Surrogate-model predictions

{"formula": "monoclinic HfO2", "sg": "P21/c", "case": "O vacancy immediately neighbouring an extra N atom between lattice sites", "xc": "ML-estimated HSE06", "energy lowering upon pairing, v_O(0) + N_i(-3) → v_O–N_i(-3) [eV]": 1.01}
{"formula": "3C-SiC", "sg": "F-43m", "case": "nearest-neighbour pair of the Cr_i defect and the Ag-on-C substitution", "xc": "estimated HSE06", "stabilization energy of the pair in Ag_C(-1) + Cr_i(+1) → Ag_C–Cr_i(0) [eV]": 2.98}